# Predictions of a model fitted to DFT for known or invented materials

Crystal; Space group; Theory; Longitudinal sound speed [km/s]
orthorhombic Y₄AlAu₃; Cmmm; ML-r2SCAN; 3.72
Cr3MnGe4; Pmm2; ML-r2SCAN; 4.98
feldspar-type SrGa₂Si₂O₈; -; ML-r2SCAN; 5.68
Ba2SrCa3Zn3N6; C2/c; ML-r2SCAN; 5.11
Sc2PdGa2; C2/m; ML-r2SCAN; 5.13
orthorhombic TmAlO₃; Pnma; ML-r2SCAN; 7.00
monoclinic Ca₃Ge₂C₂; P2₁/m; ML-r2SCAN; 5.35
tetragonal Sc₂NiAu; P4/mmm; ML-r2SCAN; 4.52
monoclinic Sr₂Ca₂P₂O; Cc; ML-r2SCAN; 5.69
triclinic SiH₆CaN₂O₁₀Re₂; P1̄; ML-r2SCAN+rVV10; 3.45
hexagonal Y₃MnAlS₇; P6₃; ML-r2SCAN; 5.48
monoclinic Ba₃SrGe₂; P2; ML-r2SCAN; 2.94
monoclinic Ag₅VO₅; C2/c; ML-r2SCAN; 3.56
tetragonal Mg₂OSe; I4̄2d; ML-r2SCAN; 5.84
tetragonal Sc₅Fe₄Ru; P4/mmm; ML-r2SCAN; 5.06
tetragonal Ca₂RuN₂; I4/mmm; ML-r2SCAN; 6.01
trigonal Hf₄Ti₄MnFe₃Rh₄; P3m1; ML-r2SCAN; 5.07
Sr2AlZnGa3Rh8; P-4m2; ML-r2SCAN; 4.76
monoclinic K₃LiPu₂S₆; C2/m; ML-r2SCAN+rVV10; 3.84
cubic Mn₂Ni₃Si₃; Im3̄m; ML-r2SCAN; 6.63
rhombohedral cesium bromate; R3m; ML-r2SCAN; 2.89
tetragonal Nb₂WSe₂Te₄; P4/mmm; ML-r2SCAN+rVV10; 3.17
rhombohedral LaC₃; R3̄m; ML-r2SCAN; 6.11
BaLa2CoO5; Immm; ML-r2SCAN+U; 5.38
tetragonal Zr₄NbRh; P4/mcc; ML-r2SCAN; 4.47
orthorhombic Ba₂YBiTe₅; Cmc2₁; ML-r2SCAN+rVV10; 3.12
Cu4O(NO4)2; P-1; ML-r2SCAN; 4.25
hexagonal Nb₄AuC₂As; P6̄m2; ML-r2SCAN; 6.01
trigonal Ca₃Sc₃U₃Si₇Ni₆; P3̄m1; ML-r2SCAN; 5.07
Sr2CaAgC; P4/mmm; ML-r2SCAN+rVV10; 4.13
cubic Y₁₂Fe₆Zn; Im3̄; ML-r2SCAN; 3.96
monoclinic CaPtTeO₆; P2₁/m; ML-r2SCAN; 5.37